# Values estimated by a neural network (not simulated directly)

NdNiSb (F-43m) | ML-hybrid DFT (HSE06) | electronic dielectric constant 16.2
BaSrCePtO6 (P-1) | ML-r2SCAN+U and HSE06 | electronic dielectric constant 5.17
RbGaSiO4 (P31c) | ML-DFT (r2SCAN) | electronic dielectric constant 2.53
BaSr2Ge3S9 (Pc) | ML-DFT (r2SCAN) | electronic part of the relative permittivity at the r²SCAN level 4.86
ZnGa3SiN5 (P2221) | ML-DFT (r2SCAN) | electronic dielectric constant 5.23
Mg3ZrO5 (P21/c) | ML-r2SCAN+U | electronic dielectric constant 3.56
NbReO6 (R-3) | ML-r2SCAN+U | electronic dielectric constant 6.75
Ca3CuRhO6 (C2/c) | ML-PBEsol+U | electronic dielectric constant 7.54
NaMgP (Pnma) | ML-DFT (r2SCAN) | electronic part of the relative permittivity at the r²SCAN level 6.25
MnS (F-43m) | ML-r2SCAN and HSE06 | electronic dielectric constant 4.92
KGe3As3 (Pmn21) | ML-DFT (r2SCAN) | electronic part of the relative permittivity at the r²SCAN level 9.0
Sr3CdTa2O9 (P-3m1) | ML-r2SCANh | electronic dielectric constant 3.99
Pb(O2)2 (P21/c) | ML-hybrid DFT (HSE06) | electronic dielectric constant 4.14
Gd2MoO6 (I41/acd) | ML-hybrid DFT (HSE06) | electronic dielectric constant 4.06
CsK2NbO4 (I-42m) | ML-hybrid DFT (HSE06) | electronic dielectric constant 2.59
MgIn2S4 (I-4) | ML-DFT (r2SCAN) | electronic part of the relative permittivity at the r²SCAN level 4.89